Machine-learning estimates for possibly hypothetical materials (not simulated directly):

In1 Ni9 Ti2 (P4/mmm) was studied in ML-r²SCAN, where its ω_p equals 2.39 eV.
Cu2 Ge4 Mg3 (C2/m) was studied in ML-r²SCAN, where its intraband plasma energy at the r2SCAN level equals 5.05 eV.
ScMgAg17 (Im-3m) was studied in ML-r²SCAN, where its ω_p equals 5.47 eV.
Within ML-r²SCAN, Ag1 Pb15 Te24 (P1) is found to have an ω_p of 1.24 eV.
Within ML-r²SCAN, Bi1 Ca2 Cu4 Sb3 (P-4m2) is found to have an ω_p of 4.42 eV.
Co22 Fe1 Ga3 La2 Zr4 (P-3m1) was studied in ML-r²SCAN, where its ω_p equals 2.30 eV.
Cu1 Th3 (Pnma) was studied in ML-r²SCAN, where its ω_p equals 2.47 eV.
Within an ML model of the bands' velocities (r²SCAN, with PBEsol's spin-orbit correction), Zr10MnBeGe8B2 (P3m1) is found to have an intraband plasma energy at the r2SCAN level of 2.07 eV.
As3 Pd2 S5 (Cmcm) was studied in ML-r²SCAN+rVV10, where its ω_p equals 2.26 eV.
Bi1 Cu1 Yb1 (P63/mmc) was studied in ML-r²SCAN, where its ω_p equals 1.88 eV.
Within ML-r²SCAN, from the Fermi surface, O1 Zr2 (P-31m) is found to have an average unscreened plasma frequency of 2.71 eV.
Ag1 Ba2 Cu1 (Amm2) was studied in ML-r²SCAN, where its ω_p equals 3.33 eV.
Within ML-r²SCAN, Ni3Ge (I-4) is found to have an ω_p of 3.03 eV.
Within ML-r²SCAN, Ag3 Ir20 Zr2 (C2/m) is found to have an ω_p of 3.62 eV.
Pd1 Sb1 Sn4 (Cmcm) was studied in ML-r²SCAN, where its ω_p equals 5.05 eV.
Al4 Cu1 Ga1 La8 Pd2 (I-4m2) was studied in ML-r²SCAN, where its ω_p equals 2.04 eV.